Machine-learning estimates for real and hypothetical materials (not calculations).

[an ML model of a dielectric-dependent hybrid+SOC] PbHfO3/PbZrO3 heterojunction grown on PrScO3(001) (remark: this method failed a lab check): hole barrier from the first layer into the second = 0.0 eV
[an ML model of a dielectric-dependent hybrid+SOC] BaZrxGe1−xO3 (x = 0.25)/SrSnO3 heterojunction grown on KTaO3(001) (remark: this method failed a lab check): hole barrier from the first layer into the second = 0.7 eV
[an ML model of a dielectric-dependent hybrid+SOC] KxAg1−xTaO3 (x = 0.5)/BaxPb1−xHfO3 (x = 0.5) heterojunction grown on PbZrO3(001) (remark: this method failed a lab check): hole barrier from the first layer into the second = -0.2 eV
[an ML model of a dielectric-dependent hybrid+SOC] BaTixGe1−xO3 (x = 0.5)/Ba0.5Sr0.5Sn0.75Ge0.25O3 heterojunction grown on PbHf0.75Sn0.25O3(001) (remark: this method failed a lab check): hole barrier from the first layer into the second = 0.6 eV
[an ML model of a dielectric-dependent hybrid+SOC] BaHfxGe1−xO3 (x = 0.5)/NaTaO3 heterojunction grown on SrTiO3(001) (remark: this method failed a lab check): hole barrier from the first layer into the second = 0.1 eV
[an ML model of a dielectric-dependent hybrid+SOC] β-In0.25Ga1.75O3/β-AlGaO3 on β-Al0.25Ga1.75O3(−201) (remark: this method failed a lab check): hole barrier from the first layer into the second = 0.3 eV
[an ML model of a dielectric-dependent hybrid+SOC] BaxSr1−xHfO3 (x = 0.5)/SrxPb1−xSnO3 (x = 0.5) heterojunction grown on Ba0.5Pb0.5SnO3(001) (remark: this method failed a lab check): hole barrier from the first layer into the second = -0.8 eV
[an ML model of a dielectric-dependent hybrid+SOC] NaTaxSb1−xO3 (x = 0.25)/KxAg1−xNbO3 (x = 0.5) heterojunction grown on BaSn0.75Ge0.25O3(001) (remark: this method failed a lab check): hole barrier from the first layer into the second = -0.7 eV
[an ML model of a dielectric-dependent hybrid+SOC] KxNa1−xTaO3 (x = 0.5)/SrHfO3 heterojunction grown on SrHf0.5Ti0.5O3(001) (remark: this method failed a lab check): hole barrier from the first layer into the second = 0.3 eV
[an ML model of a dielectric-dependent hybrid+SOC] Ba0.5Sr0.5Hf0.25Ti0.75O3/AgNbO3 on NdScO3(001) (remark: this method failed a lab check): hole barrier from the first layer into the second = -0.7 eV
[an ML model of a dielectric-dependent hybrid+SOC] β-AlGaO3/β-(AlxGa1−x)2O3 (x = 0.375) heterojunction grown on β-AlIn0.5Ga0.5O3(010) (remark: this method failed a lab check): hole barrier from the first layer into the second = 0.0 eV
[an ML model of a dielectric-dependent hybrid+SOC] β-Al0.75In0.5Ga0.75O3/β-(AlxGa1−x)2O3 (x = 0.625) heterojunction grown on β-Al0.5Ga1.5O3(001) (remark: this method failed a lab check): hole barrier from the first layer into the second = 0.4 eV
[an ML model of a dielectric-dependent hybrid+SOC] AgNbO3/LaScO3 on YLuO3(001) (remark: this method failed a lab check): hole barrier from the first layer into the second = 0.9 eV
[an ML model of a dielectric-dependent hybrid+SOC] SrTiO3/NaxAg1−xTaO3 (x = 0.5) heterojunction grown on La0.5Y0.5Al0.25Sc0.75O3(001) (remark: this method failed a lab check): hole barrier from the first layer into the second = -0.1 eV
[an ML model of a dielectric-dependent hybrid+SOC] La0.5Bi0.5Lu0.5Y0.5O3/BaGeO3 heterojunction grown on PbHf0.25Sn0.75O3(001) (remark: this method failed a lab check): hole barrier from the first layer into the second = 0.8 eV
[an ML model of a dielectric-dependent hybrid+SOC] AgNbO3/BaxCa1−xZrO3 (x = 0.5) heterojunction grown on KNbO3(001) (remark: this method failed a lab check): hole barrier from the first layer into the second = 1.2 eV
[an ML model of a dielectric-dependent hybrid+SOC] PbSnO3/BiLuO3 on La0.5Bi0.5ScO3(001) (remark: this method failed a lab check): hole barrier from the first layer into the second = -0.5 eV
[an ML model of a dielectric-dependent hybrid+SOC] Sr0.5Pb0.5SnO3/SrGeO3 on La0.5Bi0.5InO3(001) (remark: this method failed a lab check): hole barrier from the first layer into the second = 0.2 eV
[an ML model of a dielectric-dependent hybrid+SOC] β-Al1.25In0.5Ga0.25O3/β-AlInxGa1−xO3 (x = 0.25) heterojunction grown on β-Ga2O3(001) (remark: this method failed a lab check): hole barrier from the first layer into the second = 0.0 eV
[an ML model of a dielectric-dependent hybrid+SOC] β-AlGaO3/β-(InxGa1−x)2O3 (x = 0.125) heterojunction grown on β-AlIn0.25Ga0.75O3(−201) (remark: this method failed a lab check): hole barrier from the first layer into the second = -0.3 eV
[an ML model of a dielectric-dependent hybrid+SOC] CaSnO3/LaLu0.75Y0.25O3 on KTa0.5Nb0.5O3(001) (remark: this method failed a lab check): hole barrier from the first layer into the second = -1.3 eV
[an ML model of a dielectric-dependent hybrid+SOC] LaGaxSc1−xO3 (x = 0.5)/KTaxNb1−xO3 (x = 0.5) heterojunction grown on LaAl0.75Sc0.25O3(001) (remark: this method failed a lab check): hole barrier from the first layer into the second = 0.1 eV
[an ML model of a dielectric-dependent hybrid+SOC] LaAlxIn1−xO3 (x = 0.5)/Ba0.5Sr0.5Hf0.25Sn0.75O3 heterojunction grown on SrTiO3(001) (remark: this method failed a lab check): hole barrier from the first layer into the second = 0.6 eV
[an ML model of a dielectric-dependent hybrid+SOC] Ba0.5Sr0.5Zr0.25Hf0.75O3/LaGaO3 on LaScO3(001) (remark: this method failed a lab check): hole barrier from the first layer into the second = -0.5 eV